* S24Bi20N6O2 (space group P-1): ML-r2SCAN+rVV10 shifted to the HSE06 gap estimated absorption threshold measured from the band-gap energy 0.285 eV
* tetragonal B12 Cl2 H14 Mn1 N2 (space group I4/mmm): ML-r2SCAN+rVV10 shifted to the HSE06 gap estimated absorption threshold measured from the band-gap energy 0.174 eV
* C18H54Hf2Al2Si4 (space group P-1): ML-r2SCAN+rVV10 shifted to the HSE06 gap estimated absorption threshold measured from the band-gap energy 0.060 eV
* triclinic Ag2 Ge1 Se6 Si1 Sr2 (space group P-1): ML-r2SCAN+rVV10 shifted to the HSE06 gap estimated absorption threshold measured from the band-gap energy 0.335 eV
* Cu2ZnSiTe2S2 (space group Fmm2): ML-r2SCAN shifted to the HSE06 gap estimated absorption threshold measured from the band-gap energy 0.626 eV
* rhombohedral Ge1 K3 O8 Tl3 (space group R-3m): ML-r2SCAN shifted to the HSE06 gap estimated absorption threshold measured from the band-gap energy 0.803 eV
* orthorhombic Cu3 Ge3 O12 Si1 Tc1 (space group P2₁2₁2₁): ML-r2SCAN shifted to the HSE06 gap estimated absorption threshold measured from the band-gap energy 0.043 eV
* monoclinic Hf1 La1 O6 Rh1 (space group C2): ML-r2SCAN shifted to the HSE06 gap estimated absorption threshold measured from the band-gap energy 0.023 eV
* monoclinic Cl4 F2 H38 Se36 (space group C2): ML-r2SCAN+rVV10 shifted to the HSE06 gap estimated absorption threshold measured from the band-gap energy 0.111 eV
* triclinic Co1 H22 O8 Tl18 V4 (space group P-1): ML-r2SCAN+rVV10 shifted to the HSE06 gap estimated absorption threshold measured from the band-gap energy 0.313 eV
* PdMoS4 (space group Cmm2): ML-r2SCAN+rVV10 shifted to the HSE06 gap estimated absorption threshold measured from the band-gap energy 0.348 eV
* orthorhombic Ag2 F5 Pd1 (space group Immm): ML-r2SCAN shifted to the HSE06 gap estimated absorption threshold measured from the band-gap energy 0.287 eV
* monoclinic Br4 Cl2 K2 Tc1 (space group C2/m): ML-r2SCAN+rVV10 shifted to the HSE06 gap estimated absorption threshold measured from the band-gap energy 0.210 eV
* La2Nd4I9N3 (space group Pnnm): ML-r2SCAN+rVV10 shifted to the HSE06 gap (remark: 4f levels left out) estimated absorption threshold measured from the band-gap energy 0.360 eV
* monoclinic Ge1 O6 Pt1 Sb1 (space group C2/c): ML-r2SCAN shifted to the HSE06 gap estimated absorption threshold measured from the band-gap energy 0.152 eV
* monoclinic Be2 Ge2 Ni1 O10 Yb2 (space group P2₁/c): ML-r2SCAN+U shifted to the HSE06 gap estimated absorption threshold measured from the band-gap energy 0.017 eV
* Li2CrO4 (space group C2/c): ML-r2SCAN shifted to the HSE06 gap estimated absorption threshold measured from the band-gap energy 0.088 eV
* monoclinic I6 K5 Tl1 (space group C2/m): ML-r2SCAN shifted to the HSE06 gap+SOC estimated absorption threshold measured from the band-gap energy 0.016 eV
* Tl3PO3S (space group P21/m): ML-r2SCAN shifted to the HSE06 gap estimated absorption threshold measured from the band-gap energy 0.213 eV
* monoclinic Ag2 O7 Se2 (space group C2/m): ML-r2SCAN shifted to the HSE06 gap estimated absorption threshold measured from the band-gap energy 0.559 eV
* rhombohedral H1 Po2 Ta1 (space group R3m): ML-r2SCAN shifted to the HSE06 gap+SOC estimated absorption threshold measured from the band-gap energy 0.412 eV
* triclinic Cl8 O9 Os4 (space group P-1): ML-r2SCAN+rVV10 shifted to the HSE06 gap estimated absorption threshold measured from the band-gap energy 0.021 eV
* trigonal Ca2 F6 Sr1 (space group P-31m): ML-r2SCAN shifted to the HSE06 gap estimated absorption threshold measured from the band-gap energy 0.125 eV
* monoclinic Ag1 Na4 O6 Te1 (space group C2/c): ML-r2SCAN shifted to the HSE06 gap estimated absorption threshold measured from the band-gap energy 0.047 eV